Machine-learning estimates, not calculations

4H-SiC (P63mc), C on Si's site next to interstitial Cl
functional: ML-hybrid DFT (HSE06)
binding energy (positive if they attract) (C_Si(0) + Cl_i(-1) → C_Si–Cl_i(-1)): 0.92 eV